Values estimated by a neural network for real and hypothetical materials (not calculations):

ML-r²SCAN+rVV10 predicts that amorphous silicon zinc lanthanum boron oxynitride (Si0.65Zn0.2La0.11B0.04O0.774N0.634) (remark: a learned potential made the glass) has an energy of formation from the elements of -1.99 eV per atom.

ML-r²SCAN+rVV10 predicts that amorphous Fe0.52As0.43O0.05 (2.488 g/cm3) (remark: a learned potential made the glass) has an energy of formation from the elements of 0.02 eV per atom.

ML-r²SCAN+rVV10 predicts that amorphous P0.79B0.21Ox (remark: a learned potential made the glass) has an energy of formation from the elements of -2.28 eV per atom.

ML-r²SCAN+rVV10 gives amorphous zinc tin oxide (Zn0.89Sn0.11O1.11) (remark: a learned potential made the glass) an energy of formation from the elements of -1.57 eV per atom.